Estimates from a network trained on simulations for possibly hypothetical materials:

[ML-r²SCAN] O₆Pb₂SbSc in C2/c, monoclinic, (201) surface: E_surf = 0.94 J/m^2
[ML-r²SCAN+rVV10] Be2BiAlS5 in P21, (10-2) surface, from the bulk band edges: ionization potential (IP) = 6.42 eV
[ML-r²SCAN+rVV10] Ba₈S₂₇Sn₂Sr₇Zn₈ in Pnma, orthorhombic: formation energy = -1.81 eV atom⁻¹
[ML-r²SCAN] Y3GeTl2 in I4/mmm, (001) surface: work function Φ = 3.77 eV
[ML-HSE06 + SOC] ZnS₀.₁₂₅Te₀.₈₇₅/MgSe₀.₇₅Te₀.₂₅ heterojunction, coherently strained to (001)-oriented Zn₀.₂₅Cd₀.₇₅Se (remark: this method failed a lab check): VBO (ZnS₀.₁₂₅Te₀.₈₇₅ − MgSe₀.₇₅Te₀.₂₅) = 1.11 eV
[an ML model of a dielectric-dependent hybrid + SOC] LaAl₀.₇₅Lu₀.₂₅O₃/SrHfO₃ heterojunction, coherently strained to (001)-oriented KSbO₃ (remark: this method failed a lab check): CBO (SrHfO₃ − LaAl₀.₇₅Lu₀.₂₅O₃) = -0.30 eV
[ML-r²SCAN] YIr₂ deposited on BP(110): interfacial energy σ = 1.30 J/m^2
[ML-r²SCAN+rVV10] NbSn₃Te₈ in Amm2, orthorhombic: shear modulus = 14.0 GPa
[ML-r²SCAN] AgCu₅Pt₄ in Pmmm, orthorhombic: compression modulus = 195 GPa
[ML-r²SCAN+rVV10 with HSE06 band edges] Tl(0001)/LaPO₄(010) interface: Schottky barrier height for electrons = 3.06 eV
[an ML model of the study of adsorption in HSE06+D4 (starting from r²SCAN's structures)] As₂CdO₆ in P6₃/mcm, hexagonal, (0001) surface: ΔE_H* (HSE06+D4) = 0.44 eV
[ML-r²SCAN with HSE06 band edges] VB on GaAs(110) (remark: this method failed a lab check): Schottky barrier height for electrons = 0.48 eV
[ML-r²SCAN+rVV10 with HSE06 band edges] Fm-3m SnTe(110) on C2/m Lu2Si2O7(010): VBO (SnTe − Lu₂Si₂O₇) = 3.87 eV
[ML-r²SCAN with HSE06's shift] amorphous (Ta₂O₅)₀.₅₇(P₂O₅)₀.₄₃ (remark: a learned potential made the glass; this method failed a lab check): estimated Tauc-plot optical bandgap = 4.77 eV
[ML-r²SCAN with HSE06 band edges] Mg₄Nb₆O₂₁Ra₂ in P-1, triclinic, O self-interstitial (Oᵢ) (remark: further charges may be stable): (+/0) charge transition level above the VBM = 1.37 eV
[ML-r²SCAN+rVV10] CaPb₄S₆Sr in C2/m, monoclinic, (11-1) surface: ionization potential (IP) = 4.69 eV
[ML-r²SCAN] Au₂ClI₃Rb₆ in C2/m, monoclinic: estimated band-gap energy = 3.64 eV
[ML-r²SCAN] Al₆Au₇Ga₂Ni₅ in Cm, monoclinic: formation energy = -0.40 eV atom⁻¹
[ML-r²SCAN] Au₂Sr₅ in C2/c, monoclinic: plasma frequency ω_p = 2.16 eV
[ML-HSE06] Li2BHO2 in P-3m1: estimated band-gap energy = 6.67 eV
[ML-DD-RSH-CAM with spin-orbit coupling] As₆Ca₆Hg₆Se₈SiSr₃ in R-3m, rhombohedral: estimated band-gap energy = 1.07 eV
[ML-r²SCAN+rVV10] ClSSc in P3, trigonal: isotopically pure average lattice thermal conductivity at 300 K (r2SCAN, BTE) = 3.9 W m-1 K-1
[ML-r²SCAN] AlN₃Nb₂ in P6₃/mmc, hexagonal, (10-12) surface: work function Φ = 4.04 eV
[ML-r²SCAN+rVV10 with HSE06 band edges] Pt(111)/PbO(001) interface: Schottky barrier height for electrons = 0.94 eV